Estimates, from a fitted model

# ML-estimated formation enthalpy [eV/atom]; ML-estimated characteristic Debye temperature [K]
CsSm2I7: -1.68 103
Hf5S3 (space group P63/mcm): -1.30 299
Rb₂ReBr₆ (space group Fm3̄m, no. 225): -1.23 125
Fe₀.₆₄Cr₀.₃₆: 0.04 491
ScClO (space group P2₁/c, no. 14): -3.34 371
ErH₃: -0.62 424
TbIn₂Cu: -0.46 262
RbCu₃Ag₂F₉: -1.84 276
Mg₈Cd₂Ag₈GeTe₁₆: -0.53 172
Pt₃F (space group P6₃/mmc, no. 194): -0.35 220
As₂S₂O₃ (space group I4̄c2, no. 120): -0.86 210
KCu₂F₅: -2.18 318
MnH₂SeO₅: -1.24 333
Na₂CS₃: -0.72 249
YAl₄: -0.36 397
ZnIn₆Cu₃Te₁₃: -0.37 181
EuNd2O4: -3.59 350
Gd2TiO5: -3.68 422
V₀.₈Sb₀.₂S₁.₀₄₃: -1.00 370
MnC2: 0.30 531
H₄S₃N₂: -0.03 243
NaReS₃: -0.73 228
LiPd2O2: -1.00 320
RhB₃: -0.20 685
BaHgF4: -2.86 206
NaH₆N₂PO₃Se: -1.02 322
PrFO: -4.16 385
IF₂: -1.20 165
Ce₂MnP₃: -1.39 321
BrAlO2 (space group P63/mmc): -2.16 442
CaDy: -0.02 184
SbBrO: -1.13 173